# Surrogate-model predictions for real and hypothetical materials (not first-principles results)

Calculations on BiFeSrF<sub>2</sub> (space group Pmm2) with ML-r²SCAN yield a bulk modulus of 53 GPa. Calculations on the GaSb(100)/Mo<sub>3</sub>S<sub>4</sub> interface with ML-r²SCAN yield an interface energy of 0.50 J/m². With ML-HSE06, we obtain for OsSr<sub>3</sub>O<sub>7</sub> (space group P4/mbm) an electronic permittivity of 5.37. With ML-r2SCAN+rVV10, we obtain for Ga<sub>2</sub>MgSiP<sub>4</sub> (space group Pmc2<sub>1</sub>) a mean lattice thermal conductivity with one isotope of each element at 300 K by the Boltzmann equation in r2SCAN of 29.1 W/(m K). With ML-r2SCAN+rVV10, we obtain for Rb<sub>2</sub>S<sub>5</sub>(001) [P2<sub>1</sub>2<sub>1</sub>2<sub>1</sub>] deposited on GaP(110) [F-43m], fit 2 (remark: this method failed a lab check) a work of separation of 0.41 J/m². With an ML model of the study of a defect (r2SCAN, against HSE06's band edges), we obtain for a sodium dopant on a magnesium site in magnesium dioxide (space group I4/mmm) (remark: further charges may be stable) a defect's formation energy in mid-gap, under the growth that favours it of -0.73 eV. With ML-r²SCAN, we obtain for Rh3SnBi (space group P21/m) a phonon-limited resistivity at 300 K of 46.4 μΩ cm. Calculations on Ga<sub>2</sub>MgSN<sub>4</sub> (space group Cmc2<sub>1</sub>) (temperature: 300) with ML-r2SCAN+rVV10 yield a mean lattice thermal conductivity with one isotope of each element at 300 K by the Boltzmann equation in r2SCAN of 47 W/(m K). Calculations on a dilute Co solute in zirconium (space group P6<sub>3</sub>/mmc) with ML-r²SCAN yield a heat of solution from its element of 1.00 eV. With ML-r²SCAN, we obtain for the AlGaAs<sub>2</sub>(001)/Pt<sub>2</sub>Ga<sub>3</sub> interface an interface energy of 0.86 J/m². Calculations on Mg<sub>2</sub>O<sub>3</sub>H<sub>3</sub>Cl (space group Pnma) (at 300 K) with ML-r²SCAN yield an isotopically pure lattice thermal conductivity of 6.7 W/(m K). Calculations on InMnYC<sub>2</sub> (space group P-1) with ML-r²SCAN yield a plasma frequency of 2.70 eV. Calculations on Ca2Sc3Zn3SnIr4 (space group P-62m) with ML-r²SCAN yield a bulk modulus of 103 GPa. With ML-r2SCAN+rVV10, we obtain for amorphous Ga<sub>14</sub>As<sub>86</sub> (remark: a learned potential made the glass) a density of 4.89 g/cm³. With ML-r²SCAN, we obtain for a neutral vacancy on the tantalum sublattice in GaIrTa<sub>6</sub> (space group Pm-3) (Ta-rich) a formation energy of 2.72 eV. With ML-HSE06 with spin-orbit coupling where it matters, averaged at 300 K, over all directions, we obtain for MgMnTe2 (space group Pna21) a mean hole mass in HSE06 of 1.35 mₑ.